Machine-learning estimates, not calculations

β-W(100)/hexagonal YGa2(0001)
functional: ML-predicted r2SCAN+rVV10
work of separation: 3.53 J/m²

cubic TiW(100) [bcc (100)]/α-Pa(110)
functional: ML-predicted r2SCAN+rVV10
work of separation: 3.76 J/m²

cubic TiW(110) [bcc (110)]/cubic SrN2O6(110)
functional: ML-predicted r2SCAN+rVV10
remark: this method failed a lab check: work of separation
work of separation: 3.16 J/m²

P-3m1 CaZn2As2(10-11) on P63mc AlN(10-10)
functional: ML-predicted r2SCAN+rVV10
work of separation: 1.21 J/m²